Machine-learning estimates for materials that may not exist (not first-principles results).

formula	space group	system	method	remark	result
a-Hf0.81Ta0.11Si0.08O2.055	-	-	ML-r2SCAN+rVV10	a learned potential made the glass	Young's modulus E 137 GPa
Ti2AlC/F-terminated diamond(100) contact	-	-	ML-r²SCAN	-	interfacial energy σ -3.21 J/m2
Bi4O3(BO3)2	C2/m	-	ML-r²SCAN	-	conduction-band effective mass 0.78 m_0
Sr2PdSb3	P6/mmm, hexagonal	(Sb_Pd + Pd_Sb) defect complex, charge: 0	ML-r²SCAN	-	E_f (close antisite pair) 1.43 eV
β-In0.5Ga1.5O3–β-AlIn0.5Ga0.5O3 heterointerface on a (001) β-Al1.25In0.5Ga0.25O3 substrate	-	-	an ML model of a dielectric-dependent hybrid + SOC	this method failed a lab check	band offset VBM(first layer) − VBM(second layer) 0.12 eV
Mg3FeAlGeO8	Cc, monoclinic	-	ML-r²SCAN	-	G 92 GPa
Rb3TaS4	I-43m	-	ML-r2SCAN+rVV10	-	conduction-band effective mass 1.27 m_0
terbium/3C-SiC(110) contact	-	-	ML-r²SCAN	-	interfacial energy σ 0.83 J/m2